| formula | space group | theory | result |
|---|---|---|---|
| Tl2RuBr6 | C2/m, no. 12 | ML-r2SCAN+rVV10 | hole mass 3.23 m_e |
| Cd(C2H5)2(SO4)2 | P-1, no. 2 | ML-r2SCAN+rVV10 | hole mass 5.7 m_e |
| WSeS | R3m | ML-r2SCAN+rVV10 | hole mass 0.71 m_e |
| Tl3RuCl7 | Cm | ML-r2SCAN+rVV10 | hole mass 3.4 m_e |
| YAuSnSeS2 | C2/c, no. 15 | ML-r2SCAN+rVV10 | hole mass 0.49 m_e |
| LiScGe2O6 pyroxene | - | ML-r2SCAN | hole mass 6.2 m_e |
| CoPa2S6 | P21/c, no. 14 | ML-r2SCAN | hole mass 1.39 m_e |
| BiTc2O8I | P-3m1 | ML-r2SCAN | hole mass 3.8 m_e |
| Na2ZnGeS4 | I-4, no. 82 | ML-r2SCAN | hole mass 1.11 m_e |
| Nd3AgSiSe7 | C2, no. 5 | ML-r2SCAN+rVV10, without spin-orbit coupling, averaged at 300 K, over all directions | mean hole mass 1.01 mₑ |
| C12H14N2S6 | P-1 | ML-r2SCAN+rVV10 | hole mass 4.4 m_e |
| Sr3N2P | P-62m | ML-r2SCAN+rVV10 | hole mass 1.23 m_e |
| W2CaGaTe5 | Cmc21 | ML-r2SCAN+rVV10 | hole mass 1.31 m_e |
| K4Li4Mo3Se7 | Fm-3m, no. 225 | ML-r2SCAN | hole mass 4.1 m_e |
| K3Ag(SeCN)4 | P21/c | ML-r2SCAN | hole mass 4.6 m_e |
| TlHgInTe4 | I-4, no. 82 | ML-r2SCAN+rVV10 | hole mass 0.44 m_e |